{"formula": "SiNi4Al", "sg": "Fd-3m", "xc": "ML-r²SCAN", "plasma frequency [eV]": 4.6}
{"formula": "SrSnO3/KNb0.75Ta0.25O3 interface, pseudomorphic on PbSnO3(001)", "xc": "an ML model of a dielectric-dependent hybrid + SOC", "remark": "this method failed a lab check", "electron barrier from the first layer into the second [eV]": -0.6}
{"formula": "Tl2SrTe2", "sg": "R-3m", "xc": "ML-r²SCAN", "mean electron effective mass [m_e]": 0.5}
{"formula": "BiGe3Te6", "sg": "P21/m", "xc": "ML-r²SCAN+rVV10", "plasma frequency [eV]": 1.7}